Values estimated by a neural network for known or invented materials (not calculations):

When BeS<sub>2</sub>O<sub>7</sub> in P-1, triclinic is calculated with ML-r²SCAN (remark: without LO-TO splitting), the top zone-centre optical mode is 1386 1/cm.

When Pb<sub>7</sub>GeS<sub>8</sub> in Fm-3m, cubic is calculated with ML-r²SCAN+rVV10 (remark: without LO-TO splitting), the top zone-centre optical mode is 199 1/cm.

We ran ML-r²SCAN on Hf<sub>3</sub>YKCN<sub>4</sub> in R-3m, rhombohedral (remark: without LO-TO splitting) and found that its top zone-centre optical mode is 714 1/cm.

We ran ML-r²SCAN+U on double perovskite TaLuBa<sub>2</sub>O<sub>6</sub> (remark: without LO-TO splitting) and found that its top zone-centre optical mode is 832 1/cm.